Neural-network predictions for real and hypothetical materials (not simulated directly)

Within ML-r2SCAN with HSE06 band edges, the V_Ti defect in TiCdO3 in R3c, No. 161 (optimal growth conditions for forming the defect) (remark: further charges may be stable) is found to have a formation energy with the Fermi level at midgap of 3.2 eV. glassy SrO-SnO2-Al2O3 (molar ratio 93.4:5.1:1.5) was studied in ML-r2SCAN+rVV10 (remark: a learned potential made the glass), where its tensile modulus equals 54 GPa. Within ML-r2SCAN+rVV10 with HSE06 band edges, the Mo(111)/monolayer SnO contact (remark: this method failed a lab check) is found to have an E_c − E_F at the interface of 1.8 eV. Within ML-DFT-r2SCAN, a neutral Se vacancy in InAgMg2Se4 in I-42m (Se-rich) is found to have an energy of formation of 2.9 eV. A (011) slab of NiSb3 in Pnma, No. 62 was studied in ML-RPBE, where its hydrogen adsorption energy calculated with the RPBE functional equals 0.3 eV. K in the Mo matrix (T = 800 K) was studied in ML-DFT-r2SCAN, where its ΔG_seg (bulk → GB) equals -2.3 eV. A (113) slab of AlPt12Cr3 in P4/mmm, No. 123 was studied in an ML model of the study of adsorption in HSE06 (starting from r2SCAN's structures), where its ΔE_ads(OH) at the HSE06 level equals -0.3 eV. The (0001) surface of KTa3Ge6N12 in P-62m was studied in ML-RPBE, where its oxygen adsorption energy calculated with the RPBE functional equals 1.9 eV. Within ML-r2SCAN with HSE06's shift, glassy Si0.55Al0.32Ca0.13O1.31N0.27 (remark: a learned potential made the glass; this method failed a lab check) is found to have an estimated Tauc gap of 5.8 eV. Within ML-PBEsol + SOC, CaHf3Ga8Cu4 in Cmmm is found to have an electrical resistivity at 300 K of 27 μΩ·cm. Within ML-DFT-r2SCAN, Y2SiZrP4 in P21/m, No. 11 is found to have a rigidity modulus of 63 GPa. Within ML-DFT-r2SCAN, a (110) slab of Sn2PtBa in Cmcm, No. 63 is found to have a vacuum work function of 2.7 eV. Within ML-DFT-r2SCAN, Al7Bi2Te6Mo3 in R32 (remark: without LO-TO splitting) is found to have a top zone-centre optical mode of 401 cm⁻¹. Within ML-r2SCAN+U, a pair of Cu_Mn and Mn_Cu antisite defects in Mn3CuO8 in R-3m, No. 166 (charge: 0) is found to have an E_f (close antisite pair) of 0.5 eV. the AlAs/InP heterojunction grown on In0.125Ga0.875As(001) was studied in ML-HSE06 + SOC (remark: this method failed a lab check), where its valence band step from InP to AlAs equals -0.2 eV. Within ML-DFT-r2SCAN, the largely disordered HfNi–ZrO2 interface, with 2 interfacial O atoms per nm² (remark: a learned potential made the glass) is found to have an unrelaxed work of separation of 4.6 J m⁻². Cu8Co6Ga3Ge2 in C2/m, No. 12 was studied in ML-DFT-r2SCAN, where its formation enthalpy equals 0.0 eV atom⁻¹. Within ML-HSE06 + SOC, In0.75Ga0.25As0.8125P0.1875/GaAs0.5Sb0.5 on GaSb(110) (remark: this method failed a lab check) is found to have a conduction band step from In0.75Ga0.25As0.8125P0.1875 to GaAs0.5Sb0.5 of 0.3 eV. Within ML-DFT-r2SCAN, Ti2In5/GaAs(100) is found to have an areal energy density of the interface of 0.6 J m⁻². Fe(110)/SrO(001) was studied in ML-r2SCAN+rVV10 (remark: this method failed a lab check), where its interfacial cleavage energy equals 1.1 J m⁻². A (111) slab of In3HfMg2 in Cmmm, No. 65 was studied in ML-r2SCAN+rVV10, where its surface energy σ equals 1.1 J m⁻². Gd3BO3S3 in P-1, No. 2 was studied in ML-DFT-HSE06, where its electronic contribution to the dielectric constant equals 5.3. Within ML-r2SCAN+rVV10 with HSE06 band edges, cubic LaSb(100)/cubic SrS(100) (remark: this method failed a lab check) is found to have an E_c − E_F at the interface of 1.2 eV. The V_Zn⁰ defect in Zn4B6O12Se in I-43m, No. 217 (in the zinc-rich limit) was studied in ML-DFT-r2SCAN, where its energy of formation equals 6.6 eV. Within ML-r2SCAN+rVV10 with HSE06 band edges, tetragonal MoSi2(001)/trigonal MgI2(0001) (remark: this method failed a lab check) is found to have an E_c − E_F at the interface of 1.8 eV. the Ga0.5In0.5As/Al0.4375In0.5625P heterojunction grown on GaP0.5Sb0.5(001) was studied in ML-HSE06 + SOC (remark: this method failed a lab check), where its valence band step from In0.5625Al0.4375P to In0.5Ga0.5As equals 0.7 eV. Within ML-r2SCAN+rVV10 with HSE06 band edges, Cr(110) on YAlO3(100) (orthorhombic perovskite structure) is found to have an E_c − E_F at the interface of 2.7 eV. Within ML-DFT-r2SCAN, CaSe2O5 in Pbcn (remark: without LO-TO splitting) is found to have a top zone-centre optical mode of 913 cm⁻¹. Li6Zn3B4O12 in Fdd2, No. 43 was studied in ML-DFT-HSE06, where its estimated energy gap equals 5.5 eV. The Pr_La defect in Bi3LaS6 in P42/mnm, No. 136 (optimal growth conditions for forming the defect) was studied in ML-r2SCAN+rVV10 with HSE06 band edges (remark: further charges may be stable), where its formation energy with the Fermi level at midgap equals 0.0 eV. NpWC2 in Pnma was studied in ML-r2SCAN, quasi-harmonic to first order, where its r2SCAN-calculated average linear thermal expansivity at T = 300 K equals 5 ppm/°C. amorphous Hf63Fe37 oxide was studied in ML-r2SCAN with HSE06's shift (remark: a learned potential made the glass; this method failed a lab check), where its estimated Tauc gap equals 4.3 eV.